Surrogate-model predictions

| compound | method | remark | work of separation W<sub>sep</sub> [J/m²] |
|---|---|---|---|
| Pm-3m CuAu3(110) on P42/mnm TaO2(100) | estimated r2SCAN+rVV10 | - | 0.99 |
| VB(010) [Cmcm]/Ta<sub>2</sub>C(10-10) [P-3m1] | estimated r2SCAN+rVV10 | - | 5.93 |
| TiRe(111) [Pm-3m]/FeNi<sub>3</sub>(111) [Pm-3m] | estimated r2SCAN+rVV10 | - | 4.7 |
| BeO(0001)A [P6<sub>3</sub>mc]/CaGa<sub>4</sub>O<sub>7</sub>(100) [C2/c] | estimated r2SCAN+rVV10 | - | 2.3 |
| Al(111)/Sr-ended SrVO<sub>3</sub>(001) stack | estimated r2SCAN+rVV10 | this method has passed no lab check, and failed one on pairs that react | 0.86 |
| ZrTe<sub>2</sub>(0001) [P-3m1]/Ti<sub>2</sub>GaN(0001) [P6<sub>3</sub>/mmc] | estimated r2SCAN+rVV10 | - | 1.97 |
| LiPd(10-10) [P-6m2]/PbSe(100) [Fm-3m] | estimated r2SCAN+rVV10 | this method failed a lab check: work of separation | 1.59 |
| In(101) [I4/mmm]/TaSb<sub>2</sub>(20-1) [C2/m] | estimated r2SCAN+rVV10 | - | 1.21 |
| Ti<sub>3</sub>AlC(100) [Pm-3m]/RuO<sub>2</sub>(100) [P4<sub>2</sub>/mnm] | estimated r2SCAN+rVV10 | - | 5.39 |
| V(110) [Im-3m]/In<sub>2</sub>Ge<sub>2</sub>O<sub>7</sub>(010) [C2/m] | estimated r2SCAN+rVV10 | this method failed a lab check: work of separation | 3.06 |
| Pnma GeS(001) on Pnma YAlO3(100) | estimated r2SCAN+rVV10 | - | 0.6 |
| P6/mmm LaGa2(10-11) on I4/mmm TiH2(101) | estimated r2SCAN+rVV10 | - | 1.57 |
| BaNb<sub>4</sub>O<sub>6</sub>(001) [P4/mmm]/YSi<sub>2</sub>(11-20) [P6/mmm] | estimated r2SCAN+rVV10 | - | 1.25 |
| P63/mmc Ti(0001) on Cmc21 MoP2(010) | estimated r2SCAN+rVV10 | - | 4.61 |
| TaSb<sub>2</sub>(20-1) [C2/m]/AgCuS(010) [Cmcm] | estimated r2SCAN+rVV10 | this method failed a lab check: work of separation | 0.87 |
| ZrB<sub>2</sub>(0001) [P6/mmm]/Pb(111) [Fm-3m] | estimated r2SCAN+rVV10 | - | 2.5 |